# Neural-network predictions for real and hypothetical materials

Lu2SnO4 [C2/c], (011) surface | ML-r2SCAN+rVV10 | ionization potential: 4.84 eV
SeTe4Zn5 [I-4, No. 82], (210) surface plane | ML-r²SCAN | ionization potential: 5.52 eV
AgFO6TeZn3 [P2_1/m, No. 11], (001) surface plane | ML-r²SCAN | ionization potential: 5.98 eV
F2GaKO [Pbcm, No. 57], (110) surface plane | ML-r²SCAN | ionization potential: 5.81 eV
KScBr4 (potassium scandium bromide) [Cmmm, No. 65], (100) surface plane | ML-r²SCAN | ionization potential: 7.08 eV
CdIn4P4S [R3m, No. 160], (11-20) surface plane | ML-r2SCAN+rVV10 | ionization potential: 5.52 eV
SnIn2S4 (tin indium sulfide) [I-42d, No. 122], (100) surface plane | ML-r²SCAN | ionization potential: 5.87 eV
magnesium nitrate [P2_1/c, No. 14], (110) surface plane | ML-r2SCAN+U | ionization potential: 8.06 eV
bismuth zinc titanate [Amm2, No. 38], (013) surface plane | ML-r²SCAN | ionization potential: 6.11 eV
BiCaKMoO6 [Pna2_1, No. 33], (100) surface plane | ML-r²SCAN | ionization potential: 6.32 eV
NaHgAs (sodium mercury arsenide) [Pbca, No. 61], (010) surface plane | ML-r²SCAN | ionization potential: 3.96 eV
C12H10F3N3O [P-1, No. 2], (001) surface plane | ML-r2SCAN+rVV10 | ionization potential: 5.64 eV